A fitted model's guesses for possibly hypothetical materials.

fcc Ag, In as a dilute alloying solute by ML-r²SCAN => solution energy relative to the elemental solute -0.28 eV
Ag₂MgF₅ (Pm) by ML-r²SCAN => K0 64 GPa
NaTaₓSb₁₋ₓO₃ (x = 0.25)/BaₓSr₁₋ₓHfO₃ (x = 0.5), strained to PbSnO₃ (001) by an ML model of a dielectric-dependent hybrid+SOC (remark: this method failed a lab check) => conduction band offset of Ba₀.₅Sr₀.₅HfO₃ with respect to NaTa₀.₂₅Sb₀.₇₅O₃ 2.58 eV
cubic Rb₂TeCl₆(100)/hexagonal CrSi₂(101̄0) stack by ML-r2SCAN+rVV10 with HSE06 band edges => valence band offset of Rb₂TeCl₆ with respect to CrSi₂ -2.01 eV